Output of a DFT surrogate.

Q: What does ML-r2SCAN with HSE06's shift give for amorphous Ga–Ge–Te–Se (21 at.% Ga, 38 at.% Ge, 27 at.% Te and 14 at.% Se) (remark: a learned potential made the glass; this method failed a lab check)?
A: The estimated Tauc optical gap is 0.69 eV.

Q: What does ML-r2SCAN with HSE06's shift give for amorphous HfTaNbOx (Hf:Ta:Nb = 63:26:11) (remark: a learned potential made the glass; this method failed a lab check)?
A: The estimated Tauc optical gap is 4.55 eV.

Task: estimate the ML-r2SCAN with HSE06's shift result for amorphous Y-Hf-O-N (cation ratio Y:Hf = 52:48, N/(N+O) = 0.29) (remark: a learned potential made the glass; this method failed a lab check).
Answer: estimated Tauc optical gap 3.64 eV

Task: estimate the ML-r2SCAN with HSE06's shift result for amorphous YMgWOx (Y:Mg:W = 48:38:14) (remark: a learned potential made the glass; this method failed a lab check).
Answer: estimated Tauc optical gap 4.42 eV

Q: What does ML-r2SCAN with HSE06's shift give for amorphous Hf60Al33Sr7 oxide (remark: a learned potential made the glass; this method failed a lab check)?
A: The estimated Tauc optical gap is 5.65 eV.

Task: estimate the ML-r2SCAN with HSE06's shift result for amorphous Si–Sb–Te–S (31 at.% Si, 26 at.% Sb, 9 at.% Te and 34 at.% S) (remark: a learned potential made the glass; this method failed a lab check).
Answer: estimated Tauc optical gap 1.04 eV

Task: estimate the ML-r2SCAN with HSE06's shift result for amorphous As25Sb8S59Se8 (remark: a learned potential made the glass; this method failed a lab check).
Answer: estimated Tauc optical gap 1.92 eV

Q: What does ML-r2SCAN with HSE06's shift give for amorphous aluminum lithium titanium oxide (Li/(Al+Li+Ti) = 0.14, Ti/(Al+Li+Ti) = 0.1) (remark: a learned potential made the glass; this method failed a lab check)?
A: The estimated Tauc optical gap is 4.45 eV.

Task: estimate the ML-r2SCAN with HSE06's shift result for amorphous Ti–Ag–Se (59 at.% Ti, 13 at.% Ag and 28 at.% Se) (remark: a learned potential made the glass; this method failed a lab check).
Answer: estimated Tauc optical gap 2.53 eV

Task: estimate the ML-r2SCAN with HSE06's shift result for amorphous La-Al-O-N (cation ratio La:Al = 97:3, N/(N+O) = 0.77) (remark: a learned potential made the glass; this method failed a lab check).
Answer: estimated Tauc optical gap 2.49 eV

Q: What does ML-r2SCAN with HSE06's shift give for amorphous In–Te–Se–S (12 at.% In, 72 at.% Te, 5 at.% Se and 11 at.% S) (remark: a learned potential made the glass; this method failed a lab check)?
A: The estimated Tauc optical gap is 0.62 eV.

Task: estimate the ML-r2SCAN with HSE06's shift result for amorphous Al–Si–S (48 at.% Al, 30 at.% Si and 22 at.% S) (remark: a learned potential made the glass; this method failed a lab check).
Answer: estimated Tauc optical gap 1.74 eV

Task: estimate the ML-r2SCAN with HSE06's shift result for amorphous Ge66Mo34 oxynitride with 29% N (remark: a learned potential made the glass; this method failed a lab check).
Answer: estimated Tauc optical gap 3.33 eV

Task: estimate the ML-r2SCAN with HSE06's shift result for amorphous Ti-Si-In-O-N (cation ratio Ti:Si:In = 48:39:13, N/(N+O) = 0.64) (remark: a learned potential made the glass; this method failed a lab check).
Answer: estimated Tauc optical gap 3.04 eV

Task: estimate the ML-r2SCAN with HSE06's shift result for amorphous TePOx (Te:P = 51:49) (remark: a learned potential made the glass; this method failed a lab check).
Answer: estimated Tauc optical gap 3.75 eV

Q: What does ML-r2SCAN with HSE06's shift give for amorphous Ti65Bi23W12 oxide (remark: a learned potential made the glass; this method failed a lab check)?
A: The estimated Tauc optical gap is 3.75 eV.